formula  method  remark  energy of formation [eV/atom]
amorphous Co73Ti18La9 oxide  ML-r2SCAN+rVV10  a learned potential made the glass  -2.2
amorphous W0.6Zn0.26In0.14O2.27  ML-r2SCAN+rVV10  a learned potential made the glass  -2.1
amorphous Te0.36Bi0.31Al0.2W0.13O1.88  ML-r2SCAN+rVV10  a learned potential made the glass  -1.8
amorphous Ge0.73Ir0.27  ML-r2SCAN  a learned potential made the glass  0.0
amorphous Ga46Si14Sb8Te32  ML-r2SCAN+rVV10  a learned potential made the glass  -0.1
amorphous hafnium aluminum zirconium lanthanum oxynitride (Hf0.31Al0.28Zr0.22La0.19O1.513N0.168)  ML-r2SCAN+rVV10  a learned potential made the glass  -3.4
amorphous Fe0.79B0.11Sr0.1  ML-r2SCAN  a learned potential made the glass  0.1
amorphous Se0.5Ga0.37Si0.13  ML-r2SCAN+rVV10  a learned potential made the glass  -0.4
amorphous Al0.51Hf0.35La0.14O1.68  ML-r2SCAN+rVV10  a learned potential made the glass  -3.5
amorphous Si69H11Cu20 at 2.346 g/cm³  ML-r2SCAN+rVV10  a learned potential made the glass  0.2
amorphous N0.57C0.43 (2.296 g/cm3)  ML-r2SCAN+rVV10  a learned potential made the glass  -0.2
amorphous In72W28 oxide  ML-r2SCAN+rVV10  a learned potential made the glass  -2.0
amorphous Ti0.94Ge0.06  ML-r2SCAN+rVV10  a learned potential made the glass  0.0
amorphous Zr47Mg45Y8 oxide  ML-r2SCAN+rVV10  a learned potential made the glass  -3.4
amorphous Hf0.59Si0.36Ta0.05O2.02  ML-r2SCAN+rVV10  a learned potential made the glass  -3.4
amorphous silicon aluminum boron zinc oxynitride (Si0.71Al0.12B0.1Zn0.07O0.948N0.581)  ML-r2SCAN+rVV10  a learned potential made the glass  -2.1